These calculated values have been blurred a little, so none is exact.

Turning to the Si$_{0.5}$Ge$_{0.5}$/Si(001) heterojunction with H incorporated interstitially at the interface (areal density 1.69 × 10¹⁴ cm⁻²) (remark: the alloy is an ordered stand-in), the approximate HSE06 hybrid DFT energy of segregation to the interface from within Si$_{0.5}$Ge$_{0.5}$ amounts to about -0.12 eV.
Next is the Ge/Si(001) heterostructure with an interfacial Ge or Si atom replaced by Mg (areal density 0.84 × 10¹⁴ cm⁻²), where approximate r2SCAN meta-GGA puts the segregation energy from bulk Si at -1.07 eV.
The approximate r2SCAN meta-GGA data give the energy of segregation to the interface from within In$_{0.5}$Ga$_{0.5}$As for B_Al, B_Ga or B_In at the In$_{0.5}$Al$_{0.5}$As/In$_{0.5}$Ga$_{0.5}$As(001) interface (areal density 1.44 × 10¹⁴ cm⁻²) as 0.05 eV.
As for S in place of As at the interface of Al0.25Ga0.75As on GaAs(001) (0.78×10¹⁴ per cm²), the energy of segregation to the interface from within GaAs with approximate r2SCAN meta-GGA comes out at -0.09 eV.
If you need the segregation energy from bulk Ge for Si$_{0.5}$Ge$_{0.5}$ on Ge(001) with a substitutional N impurity (Ge or Si site) at the interface (areal density 1.55 × 10¹⁴ cm⁻²) (remark: another sort of site lies lower; the alloy is an ordered stand-in), approximate HSE06 hybrid DFT gives -0.56 eV.
With exchange and correlation described by approximate r2SCAN meta-GGA, the energy of segregation to the interface from within GaAs for substitutional Bi on the As or P site at the In$_{0.5}$Ga$_{0.5}$P/GaAs(001) heterointerface (areal density 1.56 × 10¹⁴ cm⁻²) is -0.03 eV.
The approximate r2SCAN meta-GGA result for the energy of segregation to the interface from within Si$_{0.5}$Ge$_{0.5}$ of substitutional Te on Ge or Si sites at the Si$_{0.5}$Ge$_{0.5}$/Si(001) interface (areal density 0.84 × 10¹⁴ cm⁻²) (remark: the alloy is an ordered stand-in) is about -0.12 eV.
Next is Al in place of Ge or Si at the interface of Ge on Si(001) (0.84×10¹⁴ per cm²), where approximate r2SCAN meta-GGA puts the segregation energy from bulk Ge at about 0.19 eV.
The approximate HSE06 hybrid DFT energy of segregation to the interface from within Si$_{0.5}$Ge$_{0.5}$ for substitutional S on Ge or Si sites at the Si$_{0.5}$Ge$_{0.5}$/Si(111) interface (areal density 1.95 × 10¹⁴ cm⁻²) (remark: the alloy is an ordered stand-in) is about -0.20 eV.
The approximate HSE06 hybrid DFT number for the energy of segregation to the interface from within GaAs of substitutional Sb on the As or P site at the In$_{0.5}$Ga$_{0.5}$P/GaAs(001) heterointerface (areal density 1.56 × 10¹⁴ cm⁻²) is about 0.02 eV.
Within approximate r2SCAN meta-GGA, the energy of segregation to the interface from within Si$_{0.75}$Ge$_{0.25}$ for substitutional Te on Ge or Si sites at the Si$_{0.75}$Ge$_{0.25}$/Si(001) interface (areal density 0.84 × 10¹⁴ cm⁻²) (remark: the alloy is an ordered stand-in) comes to 0.14 eV.
